Learned estimates of DFT results for materials that may not exist

Calculations on CuVO3 in R-3 with ML-HSE06, on the structure from r²SCAN+U yield a HSE06 electronic dielectric constant of 13.
Calculations on Ag3 Ca1 H7 in Cm with ML-PBEsol+U (remark: without LO-TO splitting) yield a highest phonon wavenumber at q = 0 (without LO–TO splitting) of 1986 cm⁻¹.
Calculations on amorphous Y36Al34B21P9 oxide with ML-r²SCAN with HSE06's shift (remark: a learned potential made the glass; this method failed a lab check) yield a predicted E_Tauc of 6.3 eV.
With ML-r2SCAN, we obtain for an amorphous SiO2/HfO2 gate stack with 50% Ca–50% Sm oxide dipole layer (remark: a learned potential made the glass; this method failed a lab check; the HfO2 is largely crystalline) a shift in threshold voltage of -0.72 V.
Calculations on Ag on Zn's site in ZnS in F-43m with ML-HSE06 (remark: further charges may be stable) yield a (0/-) CTL above the VBM of 0.7 eV.
With ML-r²SCAN+rVV10, we obtain for Ag2 I3 K1 in Immm an electron band mass of 0.3 m_e.
Calculations on an AlSb/In0.75Al0.0625Ga0.1875As0.8125Sb0.1875 heterostructure on InAs0.625P0.375(001) with ML-HSE06 with spin–orbit coupling (remark: this method failed a lab check) yield a CBO (In0.75Al0.0625Ga0.1875As0.8125Sb0.1875 relative to AlSb) of -1.1 eV.
With ML-HSE06 with spin–orbit coupling, we obtain for an In0.5625Al0.3125Ga0.125P/GaP0.875As0.125 heterostructure on In0.1875Al0.8125P(001) (remark: this method failed a lab check) a CBO (GaAs0.125P0.875 relative to In0.5625Al0.3125Ga0.125P) of 0.0 eV.
With ML-HSE06, we obtain for substitutional boron on the silicon site (BSi) in silicon(IV) sulfide (SiS2) in P2_1/c (remark: further charges may be stable) a (0/-) CTL above the VBM of 1.1 eV.
With ML-HSE06, we obtain for Cr1 O6 Pb1 Pu1 in P-31c a predicted bandgap of 1.6 eV.
With ML-r2SCAN, we obtain for Sr2Li5YHfAg11 in R3m an unscreened plasma frequency of 3.6 eV.
With an ML model of a dielectric-dependent hybrid with spin–orbit coupling, we obtain for a PbHfO3/YInO3 heterostructure on BaTiO3(001) (remark: this method failed a lab check) a CBO (YInO3 relative to PbHfO3) of 1.2 eV.
With ML-HSE06, we obtain for the oxygen vacancy (VO) in lutetium scandium oxide (LuScO3) in Pnma (remark: further charges may be stable) a (+/0) CTL above the VBM of 4.1 eV.
Calculations on the Dy2 Fe17 N3(11-20) surface in R-3m with ML-r2SCAN yield a surface energy γ of 2.2 J/m2.
With ML-r2SCAN, we obtain for Be1 P1 S3 in P4_2/mnm a high-frequency dielectric constant of 4.9.
Calculations on ZrNbSe in P4/nmm with ML-r2SCAN yield a predicted bandgap of 0.0 eV.
With ML-HSE06 on a learned potential's paths, we obtain for interstitial germanium (Ge_i) diffusion in Ca15 Ge9 O32 in P1 (ion charge: 2, path: the easiest) a diffusion barrier of 1.0 eV.
Calculations on Na1 O18 Pr5 Ta4 in Cm with ML-G0W0 with spin-orbit coupling (remark: 4f levels left out) yield a predicted bandgap of 5.7 eV.
With ML-r²SCAN+rVV10, we obtain for P42/mnm RuO2(110) on C2/m CoGe(110) (remark: this method failed a lab check) a W_sep of 2.3 J/m2.
With ML-r²SCAN+rVV10 with HSE06 band edges, we obtain for F-43m InAs(110) on Immm RbO(011) a VBO (InAs relative to RbO) of 0.0 eV.
Calculations on BL IrSe2 with ML-r²SCAN+rVV10 (remark: this method failed a lab check) yield a work of separation W_sep of 0.61 J/m2.
With ML-r²SCAN+rVV10, we obtain for the Ag3 Al1 Hf3 In2 S12(30-1) surface in Cm an IP of 6.0 eV.
Calculations on Au8 Cu1 Mg2 in Immm with ML-r2SCAN yield a shear modulus G of 25 GPa.
Calculations on InP(110) (F-43m) grown on Cu2ZnGeS4(110) (I-42m), lattice match 2 with ML-r²SCAN+rVV10 (remark: this method failed a lab check) yield a W_sep of 0.8 J/m2.